ML estimates for known or invented materials (not calculations)

Ti2AuGa2 (P4/mbm, tetragonal) by ML-PBEsol, from the Fermi surface => mean plasma frequency 2.17 eV